These calculated values have been blurred a little, so none is exact

crystal, symmetry, system, functional, remark, result
theta-Al2O3, -, H at an interstitial site paired with Ga at the Al position, approximate DFT-HSE06, -, (+/-) CTL below the CBM 2.24 eV
monoclinic ZrO2, -, H at an interstitial site paired with Cl at the O position, approximate DFT-HSE06, -, (2+/0) CTL below the CBM 1.38 eV
2H-MoS2, P63/mmc, F on S's site next to a vacancy of Mo, approximate DFT-HSE06, F_S–v_Mo(-3) may not be converged; at or just beyond a band edge in HSE06, (2-/3-) CTL below the CBM 0.29 eV
MgO, -, Na at the Mg position, approximate DFT-HSE06, -, (0/-) CTL below the CBM 6.24 eV
HfSiO4, I41/amd, La on Hf's site next to La on Hf's site, approximate DFT-HSE06, -, (-/2-) CTL below the CBM 5.81 eV
Si2N2O, Cmc21, Al on Si's site next to B on Si's site, approximate DFT-HSE06, -, (-/2-) CTL below the CBM 4.79 eV
cubic Y2O3, -, N at the O position paired with Hf at the Y position, approximate DFT-HSE06, Hf_Y–N_O(+5) may not be converged, (5+/3+) CTL below the CBM 4.75 eV
wurtzite AlN, P63mc, C on N's site next to Zr on Al's site, approximate DFT-HSE06, -, (0/-) CTL below the CBM 0.75 eV
HfZrO4, "Pc, monoclinic", "La at the Hf position paired with La at the Hf position, an ordered alloy", approximate DFT-HSE06, the host may rearrange around La_Hf–La_Hf(+2); the host may rearrange around La_Hf–La_Hf(0); La_Hf–La_Hf can rearrange into a lower defect, (2+/0) CTL below the CBM 5.89 eV
InGaZnO4, P2/m, "Li on Zn's site next to Sn on In's site, an ordered alloy", approximate DFT-HSE06, -, (2+/+) CTL below the CBM 2.71 eV
h-BN, "P63/mmc, hexagonal", O at the N position paired with Al at the B position, approximate DFT-HSE06, -, (+/0) CTL below the CBM 1.1 eV
cubic diamond (C), -, substitutional O impurity, approximate DFT-HSE06, -, (2+/+) CTL below the CBM 5.35 eV
monoclinic HfO2, "P21/c, monoclinic", vacant O site paired with Nb at the Hf position, approximate DFT-HSE06, -, (2-/3-) CTL below the CBM 0.31 eV
zincblende ZnS, -, zinc divacancy, approximate DFT-HSE06, v_Zn–v_Zn(-4) is lower with its parts further apart; v_Zn–v_Zn(-4) may not be converged; v_Zn–v_Zn can rearrange into a lower defect, (3-/4-) CTL below the CBM 0.48 eV